Estimates, from a fitted model

The reference value for the ML-estimated bandgap of K2ZnH12Se2S1.12O12.88 is 5.8 eV.
The reference value for the ML-estimated lattice contribution to the thermal conductivity of MgSnPd is 10 W/(m K).
The reference value for the ML-estimated total thermal conductivity of Cu12Sb4P13 is 9.4 W/m·K.
The reference value for the ML-estimated bandgap of PrMn0.1Ga0.9O3 (#62) is 0.28 eV.
The reference value for the ML-estimated point of fusion of Ir4Si5 is 1600 kelvin.
The reference value for the ML-estimated Debye temperature of NiSr2Ge2Br2O6 is 300 kelvin.
The reference value for the ML-estimated atomic volume Ω of CeRuCl7 is 27.2 Å^3.
The reference value for the ML-estimated bandgap of CrOBr0.75I0.25 is 1.9 eV.
The reference value for the ML-estimated lattice contribution to the thermal conductivity of InCoLa (#12) is 1.5 W/(m K).
The reference value for the ML-estimated lattice contribution to the thermal conductivity of Rh2Pt2Tb is 20 W/(m K).
The reference value for the ML-estimated bandgap of BaGaHO3 is 4.8 eV.
The reference value for the ML-estimated elastic stiffness c_11 of Zr3Pd is 133 GPa.